ML-DFT (r2SCAN) predicts that La$_{5}$MgSi$_{2}$ (I4/mcm, no. 140) has a bulk modulus of 40.4 GPa.

ML-DFT (r2SCAN) gives HfRhAg3O5 (Cmc21) a bulk modulus of 130 GPa.